ML estimates for materials that may not exist (not calculations):

ML-r²SCAN run on Ni9Pt2Ga (space group P4/mmm) finished: estimated electronic band gap = 0.0 eV